Properties predicted by machine learning for materials that may not exist

1. monolayer HfS$_{2}$ in contact with Al(110): ML-r2SCAN+rVV10 with HSE06 band edges (remark: this method failed a lab check) n-type Schottky barrier height 0.3 eV
2. a-SiO$_{2}$/a-HfO$_{2}$ interface with GdO_x interlayer (Gd dose 3.6×10¹⁴ cm⁻²): ML-r2SCAN meta-GGA (remark: a learned potential made the glass; this method failed a lab check; the HfO2 is largely crystalline) V$_{th}$ shift -0.45 V
3. TiAl(101) on InSb(110): ML-r2SCAN+rVV10 with HSE06 band edges (remark: this method failed a lab check) n-type Schottky barrier height -0.3 eV
4. amorphous Ga65Zn27Al8 oxide: ML-r2SCAN with HSE06's shift (remark: a learned potential made the glass; this method failed a lab check) estimated optical band gap (Tauc) 3.1 eV